Rough figures, taken from calculations and perturbed at random

The In_Zn-Si_Zn complex in wurtzite zinc oxide was studied in approximate HSE06, where its binding energy E_b for (In_Zn–Si_Zn)••• from In_Zn• + Si_Zn•• (positive means attraction) equals -1.29 eV.